Machine-learning estimates, not calculations

Q: What does surrogate r2SCAN give for Al migration by the vacancy mechanism in CoSi2 (Fm-3m) (fluorite-type, on Si's site, paired with a vacancy of Si)?
A: The migration barrier is 1.95 eV.

Task: estimate the ML-r2SCAN result for N interstitial carrying total charge -1 in HfO2 (monoclinic).
Answer: diffusion barrier 1.99 eV

Task: estimate the surrogate r2SCAN result for interstitial La in charge state +3 in YF3 (Pnma) (orthorhombic).
Answer: long-range migration barrier 2.01 eV

Task: estimate the ML-predicted r2SCAN result for Mn_i [0] in SiC (F-43m) (3C).
Answer: migration enthalpy 2.13 eV

Q: What does surrogate HSE06 give for a Cu_i interstitial beside hafnium substituting for yttrium in cubic Y2O3?
A: The binding energy evaluated at the conduction band's bottom is 0.29 eV.

Q: What does ML-estimated HSE06 give for P on O's site next to Zn on Sn's site in rutile SnO2 (remark: shallow levels aren't counted)?
A: The -1/-2 level below the conduction band minimum is 0.01 eV.

Task: estimate the surrogate r2SCAN result for migration of interstitial Ga in ZnSe (F-43m) (zinc-blende, charge +1).
Answer: energy barrier for diffusion (excluding formation) 0.92 eV

Q: What does ML-predicted r2SCAN give for P interstitial carrying total charge +1 in La2O3 (hexagonal)?
A: The kinetic barrier to long-range diffusion is 1.21 eV.

Q: What does estimated HSE06 give for a complex of an extra Fe atom between lattice sites and Cl substituting for O at nearest-neighbour separation in HfSiO4 (I41/amd)?
A: The pair binding energy at total charge +4 is -1.11 eV.

Task: estimate the surrogate HSE06 result for the C_O-H_i pair in cuprite Cu2O.
Answer: binding energy (Fermi level at mid-gap) 1.33 eV

Task: estimate the ML-HSE06 result for the Ga vacancy directly beside a single Co interstitial in zinc-blende GaP (remark: shallow levels aren't counted).
Answer: (+1/0) level measured from the valence band maximum 0.01 eV

Q: What does ML-predicted r2SCAN give for substitutional P on the O sublattice diffusing with a O vacancy, q = -1 in α-quartz SiO2?
A: The migration barrier is 4.53 eV.

Task: estimate the estimated HSE06 result for Ga substituting for Ce next to a Cl atom at an interstitial site in ceria (CeO2) (remark: shallow levels aren't counted).
Answer: +2/+1 level, VBM-referenced 0.77 eV

Task: estimate the estimated r2SCAN result for interstitial C in charge state +2 in ZrSiO4 (I41/amd) (zircon-type).
Answer: energy barrier for diffusion (excluding formation) 1.83 eV

Task: estimate the surrogate HSE06 result for a complex of the Mo-on-Ga substitution and interstitial O at nearest-neighbour separation in β-Ga2O3.
Answer: binding energy (Fermi level at mid-gap) 0.98 eV

Task: estimate the ML-HSE06 result for a La_W substitution paired with a Sc_W substitution in bulk 2H-WSe2 (remark: shallow levels aren't counted).
Answer: location of ε(-2/-3) above the valence band edge 1.23 eV

Q: What does ML-estimated HSE06 give for the S_O-Fe_i pair in rutile GeO2?
A: The complex binding energy for total charge 0 is 0.21 eV.

Q: What does ML-predicted HSE06 give for the O-on-C substitution in the first coordination shell of Sb on the C sublattice in cubic diamond (C)?
A: The binding energy (Fermi level at the valence band's top) is 0.62 eV.

Task: estimate the estimated HSE06 result for Ge on Zn's site next to interstitial Mn in zinc-blende ZnS (remark: shallow levels aren't counted).
Answer: +3/+1 level below the conduction band minimum 2.39 eV

Task: estimate the ML-HSE06 result for one S atom in place of a host O atom paired with La occupying one Ga site at nearest-neighbour distance in InGaZnO4 (P2/m) (an ordered alloy) (remark: shallow levels aren't counted).
Answer: E_C − ε(+2/0) 1.67 eV

Q: What does ML-estimated HSE06 give for the Ni_i defect directly beside the Mn-on-Ga substitution in wurtzite GaN (remark: shallow levels aren't counted)?
A: The transition level above valence band (0/-1) is 2.6 eV.

Task: estimate the surrogate HSE06 result for the As_O-O_i complex in corundum (Al2O3).
Answer: complex binding energy, As_O(+4) + O_i(+1) → As_O–O_i(+5) 2 eV

Task: estimate the ML-estimated DFT-HSE06 result for C on Si's site next to interstitial vanadium (V, which isn't a vacancy) in diamond cubic Si (Fd-3m).
Answer: complex binding energy for (C<sub>Si</sub>-vanadium<sub>i</sub>) (q = +1) formed from C<sub>Si</sub> (q = 0) + vanadium<sub>i</sub> (q = +1) (positive if bound) 0.08 eV

Task: estimate the ML-predicted HSE06 result for the nearest-neighbour configuration of one Cl atom in place of a host O atom and the Cu_Sc substitutional defect in bixbyite Sc2O3 (remark: shallow levels aren't counted).
Answer: location of ε(-1/-2) above the valence band edge 5.63 eV